Crystal  Symmetry  Functional  ΔH_f [eV/atom]
TaMoO2  I4/m  ML-DFT-r2SCAN  -1.90
Cs2HfS3  Cm  ML-r2SCAN+rVV10  -1.73
Ba2Ni2Pd3Pt  P-421m  ML-DFT-r2SCAN  -0.33
YIn2Cd3  P6/mmm  ML-DFT-r2SCAN  -0.19